Estimated by a model fitted to DFT

zinc telluride (F-43m), migration of the S interstitial, zinc-blende, q=+2 by ML-r²SCAN -> migration barrier 0.65 eV
ZrO2 (P21/c), Na migration by the interstitial mechanism, monoclinic, charge +1 by ML-estimated r²SCAN -> migration barrier 2.36 eV
aluminum arsenide (F-43m), migration of the Pd interstitial, zinc-blende, q=0 by ML-HSE -> migration barrier 0.47 eV
Ge (Fd-3m), Pd migration by the interstitial mechanism, diamond-cubic, charge +1 by ML-estimated HSE -> migration barrier 0.15 eV
scandium oxide (Ia-3), O-vacancy-assisted migration of O-site Br, bixbyite, q=-1 by ML-HSE -> migration barrier 3.2 eV
calcium fluoride (Fm-3m), migration of the Nb interstitial, fluorite-type, q=+5 by ML-predicted r²SCAN -> migration barrier 3.22 eV
carbon (Fd-3m), migration of the vanadium interstitial, diamond-cubic, q=+2 by surrogate r²SCAN -> migration barrier 2.21 eV
boron arsenide (F-43m), migration of the Si interstitial, zinc-blende, q=0 by ML-estimated r²SCAN -> migration barrier 1.19 eV
zinc selenide (F-43m), migration of the Ti interstitial, zinc-blende, q=+2 by ML-estimated HSE -> migration barrier 1.25 eV
zirconium silicate (I4_1/amd), migration of the Be interstitial, zircon-type, q=+2 by ML-predicted HSE -> migration barrier 0.38 eV
CdTe (F-43m), Ba migration by the vacancy mechanism, zinc-blende, on Cd's site, paired with a vacancy of Cd, charge -2 by ML-estimated HSE -> migration barrier 1.67 eV
hafnium oxide (P2_1/c), migration of the Ni interstitial, monoclinic, q=+3 by ML-predicted r²SCAN -> migration barrier 3.58 eV
Ga2O3 (C2/m), Pd migration by the interstitial mechanism, β-phase, charge +1 by ML-r²SCAN -> migration barrier 0.29 eV
zinc oxide (P6_3mc), migration of the Fe interstitial, wurtzite, q=0 by estimated r²SCAN -> migration barrier 0.71 eV
silicon carbide (F-43m), migration of the vanadium interstitial, 3C, q=+2 by ML-HSE -> migration barrier 2.81 eV
GaN (P63mc), As migration by the vacancy mechanism, wurtzite, on Ga's site, paired with a vacancy of Ga, charge -1 by estimated r²SCAN -> migration barrier 3.06 eV